Surrogate-model predictions

At the ML-r2SCAN level, mobile interstitial Pd carrying total charge +4 in In2O3 (bixbyite) shows a migration enthalpy of 1.73 eV. At the ML-predicted r2SCAN level, the -4 state of Ca_Al–V_Al pair in zinc-blende AlAs shows a migration barrier of 2.2 eV.